A fitted model's guesses for real and hypothetical materials (not simulated directly)

[ML-r2SCAN+rVV10 with HSE06 band edges] HfSiS/1L-ZrS2 contact (remark: this method failed a lab check): Schottky barrier to the conduction band = 0.26 eV
[ML-r2SCAN+rVV10] Ta2Se/1L-PdSe2 contact: unrelaxed interfacial cleavage energy = 0.37 J m-2
[ML-r2SCAN with HSE06 band edges] monoclinic LuSiO2N [No. 15], silicon self-interstitial, in the growth environment that most promotes this defect (remark: further charges may be stable): midgap formation energy = 4.63 eV
[ML-r²SCAN] HfNi2Si2 on GaN(10-10): interface energy E_int = 1.24 J m-2